cubic Cs (100)/tetragonal Cu₂CdSiTe₄ (001) was studied in ML-r2SCAN+rVV10 with HSE06 band edges (remark: this method failed a lab check), where its ΦBn equals 0.4 eV. Within ML-r2SCAN+rVV10 with HSE06 band edges, trigonal Zr₅Te₆ (10-11)/SiO₂ (110) (P4₂/mnm) (remark: this method failed a lab check) is found to have a ΦBn of 2.3 eV. Within ML-r2SCAN+rVV10 with HSE06 band edges, P42/nmc Nb4O5(201) on R-3m RbLuSe2(11-20), fit 2 (remark: this method failed a lab check) is found to have a ΦBn of 0.8 eV. Within ML-r2SCAN+rVV10 with HSE06 band edges, orthorhombic Ta₃S₂ (010)/monoclinic La₂SiO₅ (010) (remark: this method failed a lab check) is found to have a ΦBn of 3.7 eV. cubic VN (100)/cubic NaBr (110) was studied in ML-r2SCAN+rVV10 with HSE06 band edges (remark: this method failed a lab check), where its ΦBn equals 1.9 eV. Within ML-r2SCAN+rVV10 with HSE06 band edges, hexagonal Zr (0001)/rhombohedral NiCl₂ (0001) (remark: this method failed a lab check) is found to have a ΦBn of 1.2 eV. P63mc MoN(10-10) on C2/c CaAl4O7(110), fit 2 was studied in ML-r2SCAN+rVV10 with HSE06 band edges (remark: this method failed a lab check), where its ΦBn equals 1.8 eV. P63/mmc Ti2AlN(0001) on F-43m BP(110) was studied in ML-r2SCAN+rVV10 with HSE06 band edges (remark: this method failed a lab check), where its ΦBn equals 1.1 eV.